Compound  Method  Result
InP/Ge on Si0.75Ge0.25(001)  ML-HSE06 + SOC  estimated band gap of InP 1.21 eV
InP/Si$_{0.09375}$Ge$_{0.78125}$Sn$_{0.125}$ interface on a (110) GaAs substrate  ML-HSE06 + SOC  estimated band gap of InP 1.37 eV
In0.1875Ga0.8125P/In0.25Al0.75As0.3125P0.6875 on In0.175Ga0.825As(001)  ML-HSE06 + SOC  estimated band gap of In$_{0.1875}$Ga$_{0.8125}$P 1.62 eV
Ga$_{0.4375}$In$_{0.5625}$As/In$_{0.3125}$Al$_{0.5}$Ga$_{0.1875}$As interface on a (001) InP substrate  ML-HSE06 + SOC  estimated band gap of In$_{0.5625}$Ga$_{0.4375}$As 0.60 eV
GaAs/GaAs0.5625P0.4375 on GaAs0.9375Sb0.0625(001)  ML-HSE06 + SOC  estimated band gap of GaAs 1.24 eV
In$_{0.25}$Ga$_{0.75}$As$_{0.625}$Sb$_{0.375}$/Ga$_{0.9375}$In$_{0.0625}$Sb interface on a (001) InP substrate  ML-HSE06 + SOC  estimated band gap of In$_{0.25}$Ga$_{0.75}$As$_{0.625}$Sb$_{0.375}$ 0.513 eV
In$_{0.6875}$Ga$_{0.3125}$As$_{0.5625}$Sb$_{0.4375}$/Cd$_{0.5625}$Zn$_{0.4375}$Se interface on a (001) GaSb substrate  ML-HSE06 + SOC  estimated band gap of In$_{0.6875}$Ga$_{0.3125}$As$_{0.5625}$Sb$_{0.4375}$ 0.170 eV
Hg0.6875Zn0.1875Cd0.125S0.0625Te0.9375/CdTe on CdTe(001)  ML-HSE06 + SOC  estimated band gap of Hg$_{0.6875}$Zn$_{0.1875}$Cd$_{0.125}$S$_{0.0625}$Te$_{0.9375}$ 0.155 eV
Al$_{0.375}$In$_{0.625}$P/In$_{0.3125}$Al$_{0.5}$Ga$_{0.1875}$As interface on a (110) In$_{0.125}$Ga$_{0.875}$Sb substrate  ML-HSE06 + SOC  estimated band gap of In$_{0.625}$Al$_{0.375}$P 0.78 eV
AlSb/ZnTe$_{0.875}$S$_{0.125}$ interface on a (001) GaSb substrate  ML-HSE06 + SOC  estimated band gap of AlSb 1.47 eV
In$_{0.1875}$Ga$_{0.8125}$As$_{0.5}$P$_{0.5}$/In$_{0.3125}$Al$_{0.6875}$As$_{0.3125}$P$_{0.6875}$ interface on a (001) In$_{0.1875}$Al$_{0.8125}$As substrate  ML-HSE06 + SOC  estimated band gap of In$_{0.1875}$Ga$_{0.8125}$As$_{0.5}$P$_{0.5}$ 1.33 eV
Ge$_{0.65625}$Si$_{0.34375}$/Sn$_{0.09375}$Ge$_{0.90625}$ interface on a (001) Si$_{0.75}$Ge$_{0.25}$ substrate  ML-HSE06 + SOC  estimated band gap of Si$_{0.34375}$Ge$_{0.65625}$ 0.79 eV
GaAs/Ga$_{0.3125}$In$_{0.6875}$P interface on a (110) Ge substrate  ML-HSE06 + SOC  estimated band gap of GaAs 1.31 eV
MgSe$_{0.625}$S$_{0.375}$/Al$_{0.875}$In$_{0.125}$As interface on a (001) GaAs substrate  ML-HSE06 + SOC  estimated band gap of MgS$_{0.375}$Se$_{0.625}$ 3.54 eV
Al$_{0.875}$In$_{0.125}$As/ZnSe$_{0.875}$S$_{0.125}$ interface on a (001) GaP substrate  ML-HSE06 + SOC  estimated band gap of In$_{0.125}$Al$_{0.875}$As 1.43 eV
Mg$_{0.8125}$Zn$_{0.1875}$Se/Al$_{0.75}$Ga$_{0.25}$As$_{0.6875}$P$_{0.3125}$ interface on a (110) InP substrate  ML-HSE06 + SOC  estimated band gap of Zn$_{0.1875}$Mg$_{0.8125}$Se 3.21 eV
Ga$_{0.75}$In$_{0.25}$P/In$_{0.1875}$Al$_{0.8125}$As$_{0.3125}$P$_{0.6875}$ interface on a (001) GaAs substrate  ML-HSE06 + SOC  estimated band gap of In$_{0.25}$Ga$_{0.75}$P 1.92 eV
Cd$_{0.9375}$Zn$_{0.0625}$Te/MgTe interface on a (001) Hg$_{0.25}$Cd$_{0.75}$Te substrate  ML-HSE06 + SOC  estimated band gap of Zn$_{0.0625}$Cd$_{0.9375}$Te 1.27 eV
Zn$_{0.6875}$Hg$_{0.3125}$Se/In$_{0.625}$Al$_{0.375}$As$_{0.5}$Sb$_{0.5}$ interface on a (001) In$_{0.25}$Al$_{0.75}$As substrate  ML-HSE06 + SOC  estimated band gap of Hg$_{0.3125}$Zn$_{0.6875}$Se 1.28 eV
Ga$_{0.25}$In$_{0.75}$As/Ga$_{0.125}$In$_{0.875}$Sb interface on a (001) GaSb substrate  ML-HSE06 + SOC  estimated band gap of In$_{0.75}$Ga$_{0.25}$As 0.233 eV
GaP$_{0.375}$As$_{0.625}$/ZnSe interface on a (110) GaAs substrate  ML-HSE06 + SOC  estimated band gap of GaAs$_{0.625}$P$_{0.375}$ 1.54 eV
Al$_{0.125}$Ga$_{0.875}$As$_{0.75}$Sb$_{0.25}$/Sn$_{0.0625}$Si$_{0.9375}$ interface on a (001) Si$_{0.25}$Ge$_{0.75}$ substrate  ML-HSE06 + SOC  estimated band gap of Al$_{0.125}$Ga$_{0.875}$As$_{0.75}$Sb$_{0.25}$ 1.04 eV
Ga$_{0.25}$In$_{0.75}$Sb/In$_{0.5}$Al$_{0.5}$As$_{0.625}$Sb$_{0.375}$ interface on a (001) In$_{0.625}$Ga$_{0.375}$Sb substrate  ML-HSE06 + SOC  estimated band gap of In$_{0.75}$Ga$_{0.25}$Sb 0.112 eV
Ge$_{0.625}$Si$_{0.375}$/Ge$_{0.5625}$Si$_{0.4375}$ interface on a (001) GaAs substrate  ML-HSE06 + SOC  estimated band gap of Si$_{0.375}$Ge$_{0.625}$ 0.88 eV